Al₀.₅₆₂₅Ga₀.₄₃₇₅As₀.₁₈₇₅Sb₀.₈₁₂₅/Cd₀.₃₁₂₅Mg₀.₆₈₇₅Se₀.₅Te₀.₅, (001) orientation, at the in-plane lattice constant of GaSb / ML-HSE06 with spin–orbit coupling (remark: this method failed a lab check) / electron barrier from the first layer into the second -0.22 eV
Ge0.90625Sn0.09375/In0.0625Ga0.9375As on GaAs(001) / ML-HSE06 with spin–orbit coupling (remark: this method failed a lab check) / electron barrier from the first layer into the second 0.01 eV
In0.0625Al0.125Ga0.8125N/In0.0625Al0.9375N on GaN(10−10) / ML-HSE06 with spin–orbit coupling (remark: this method failed a lab check) / electron barrier from the first layer into the second 0.86 eV
Hg₀.₀₆₂₅Mg₀.₉₃₇₅S/Si₀.₄₀₆₂₅Ge₀.₅₉₃₇₅, (001) orientation, at the in-plane lattice constant of GaAs / ML-HSE06 with spin–orbit coupling (remark: this method failed a lab check) / electron barrier from the first layer into the second -0.21 eV
In₀.₁₂₅Ga₀.₈₇₅As/In₀.₅Al₀.₅As₀.₃₇₅P₀.₆₂₅, (001) orientation, at the in-plane lattice constant of GaAs / ML-HSE06 with spin–orbit coupling (remark: this method failed a lab check) / electron barrier from the first layer into the second 0.37 eV
In₀.₁₈₇₅Ga₀.₈₁₂₅P/GaAs₀.₉₃₇₅Sb₀.₀₆₂₅, (001) orientation, at the in-plane lattice constant of Zn₀.₆₈₇₅Mg₀.₃₁₂₅Se / ML-HSE06 with spin–orbit coupling (remark: this method failed a lab check) / electron barrier from the first layer into the second -0.29 eV
GaN/GaN, (0001) orientation, at the in-plane lattice constant of GaN / ML-HSE06 with spin–orbit coupling (remark: this method failed a lab check) / electron barrier from the first layer into the second -0.01 eV
In0.1875Al0.3125Ga0.5As/ZnSe on GaAs(001) / ML-HSE06 with spin–orbit coupling (remark: this method failed a lab check) / electron barrier from the first layer into the second -0.07 eV
Mg₀.₂₅Zn₀.₇₅O/In₀.₀₆₂₅Al₀.₀₆₂₅Ga₀.₈₇₅N, (0001) orientation, at the in-plane lattice constant of ZnO / ML-HSE06 with spin–orbit coupling (remark: this method failed a lab check) / electron barrier from the first layer into the second -0.13 eV
In0.25Al0.75As0.125Sb0.875/GaSb on InP(001) / ML-HSE06 with spin–orbit coupling (remark: this method failed a lab check) / electron barrier from the first layer into the second 0.02 eV
GaAs0.8125P0.1875/In0.375Al0.625As0.25P0.75 on GaAs(001) / ML-HSE06 with spin–orbit coupling (remark: this method failed a lab check) / electron barrier from the first layer into the second 0.02 eV
In₀.₁₈₇₅Al₀.₇₅Ga₀.₀₆₂₅As/Ge, (001) orientation, at the in-plane lattice constant of GaAs₀.₅₆₂₅P₀.₄₃₇₅ / ML-HSE06 with spin–orbit coupling (remark: this method failed a lab check) / electron barrier from the first layer into the second 0.08 eV
Al₀.₄₃₇₅Ga₀.₅₆₂₅As/Al₀.₅₆₂₅Ga₀.₄₃₇₅As, (110) orientation, at the in-plane lattice constant of Al₀.₈₇₅Ga₀.₁₂₅P₀.₆₈₇₅Sb₀.₃₁₂₅ / ML-HSE06 with spin–orbit coupling (remark: this method failed a lab check) / electron barrier from the first layer into the second 0.02 eV
AlAs0.8125Sb0.1875/Si0.125Ge0.875 on In0.625Ga0.375P(001) / ML-HSE06 with spin–orbit coupling (remark: this method failed a lab check) / electron barrier from the first layer into the second -0.09 eV
In₀.₈₇₅Al₀.₁₂₅As₀.₉₃₇₅P₀.₀₆₂₅/In₀.₃₁₂₅Al₀.₆₈₇₅As, (001) orientation, at the in-plane lattice constant of GaAs / ML-HSE06 with spin–orbit coupling (remark: this method failed a lab check) / electron barrier from the first layer into the second 0.67 eV
Si₀.₈₁₂₅Ge₀.₁₈₇₅/Si₀.₁₂₅Ge₀.₈₇₅, (001) orientation, at the in-plane lattice constant of Si₀.₂₅Ge₀.₇₅ / ML-HSE06 with spin–orbit coupling (remark: this method failed a lab check) / electron barrier from the first layer into the second 0.61 eV